formula  space group  method  remark  result
a-La0.5Si0.39Mg0.11OxNy (N/(N+O) = 0.1)  -  ML-r2SCAN+rVV10  a learned potential made the glass  formation energy per atom (E_form) -3.2 eV/atom
Si2S3  Pnma  ML-r2SCAN+rVV10  -  estimated band gap E_g 0.6 eV
a-Hf0.8Si0.2O1.71N0.19 on a 4H-SiC substrate  -  ML-r2SCAN with hybrid band edges  a learned potential made the glass; this method failed a lab check  conduction band offset (Hf0.8Si0.2O1.71N0.19 relative to 4H-SiC) 1.0 eV
amorphous 41.6Al2O3-35.4Ta2O5-23HfO2 (mol%)  -  ML-r2SCAN+rVV10  a learned potential made the glass  formation energy per atom (E_form) -3.2 eV/atom